ML estimates for known or invented materials (not calculations)

TlSr₂Y₄Hf₁₀Se₆V₂₀ in C2/m; ML-r2SCAN; E_form -0.5 eV per atom
TiZn2GaIr3Rh in Cmmm; ML-r2SCAN; E_form -0.7 eV per atom
H₁₈Ru₅C₁₇N₄O₆ in P2₁/c; ML-r2SCAN+rVV10; E_form -0.3 eV per atom
Zn₃Ge in R3̄c; ML-r2SCAN; E_form 0.2 eV per atom